amorphous Ta0.6La0.4O2.1 on monolayer MoS2 was studied in ML-r²SCAN with hybrid band edges (remark: a learned potential made the glass; this method failed a lab check), where its electron barrier equals 2.36 eV.

cesium thulium zinc selenide (CsTmZnSe₃) (space group Cmcm, #63) was studied in ML-r²SCAN+rVV10, where its electron effective mass equals 0.57 electron masses.

The (110) surface of Ta4V3Au (space group P4/mmm) was studied in ML-BEEF-vdW, on RPBE's structures, where its adsorption energy of H by BEEF-vdW equals -0.93 eV.

W(110) on Zr-ended CaZrO3(010) (orthorhombic perovskite structure) was studied in ML-r²SCAN+rVV10 with HSE06 band edges, where its electron barrier equals 1.89 eV.

Within ML-r²SCAN, quasi-harmonic to first order, scandium telluride (Sc₄Te₇) (space group R3̄m, #166) is found to have a mean linear thermal expansion at 300 K by r2SCAN of 14.2 10⁻⁶/K.

Sc₆Te₂O (space group C2/m, #12) was studied in ML-PBEsol + SOC, where its phonon-limited resistivity at 300 K equals 86 μΩ cm.

Within ML-HSE06 + SOC, Zn0.6875Cd0.3125Se/In0.75Ga0.25As0.3125P0.6875 on ZnS0.9375Se0.0625(001) (remark: this method failed a lab check) is found to have an electron barrier from the first layer into the second of -0.13 eV.

Within ML-r²SCAN, a (010) slab of intermetallic CaPd₅ (space group Cmmm, #65) is found to have a work function of 4.55 eV.

A (112̄0) slab of Zn₂Ge₃Te₅ (space group R3m, #160) (from the bulk band edges) was studied in ML-r²SCAN+rVV10, where its ionization energy equals 4.94 eV.

A (210) slab of pyrochlore Cd₂Re₂O₇ was studied in ML-r²SCAN, where its surface energy equals 1.21 J/m².

Within ML-PBEsol, Zn₈GaPd₂Rh₆Au₁₄ (space group I4̄m2, #119) is found to have a shear modulus of 47.1 GPa.

amorphous Si63Na23P8Zr6 oxide was studied in ML-r²SCAN+rVV10 (remark: a learned potential made the glass), where its density equals 2.47 g/cm³.

scandium zirconium nitride (ScZr₄N) (space group C2/c, #15) was studied in ML-r²SCAN, where its plasma frequency equals 2.10 eV.

NdCd(100) (Pm3̄m)/AlGa₃N₄(010) (Cm) [wurtzite (11-20)] was studied in ML-r²SCAN+rVV10 with HSE06 band edges (remark: this method failed a lab check; 4f levels left out), where its electron barrier equals 1.53 eV.

a-As₂₃Se₇Si₅Te₆₅ was studied in ML-r²SCAN+D3 (remark: a learned potential made the glass), where its estimated gap without tail states equals 1.03 eV.

LaZn on ZnTe(001) was studied in ML-r²SCAN, where its interface energy equals -1.33 J/m².